At the ML-r²SCAN+rVV10 level, F-43m LiZnP(110) on Cmc21 BaZnF4(010) (remark: this method failed a lab check) shows a work of separation of 0.66 J/m2.

According to ML-r²SCAN+rVV10, a cubic YNiBi(100)/monoclinic Ag2SiS3(001) junction (remark: this method failed a lab check) has a work of separation of 1.31 J/m2.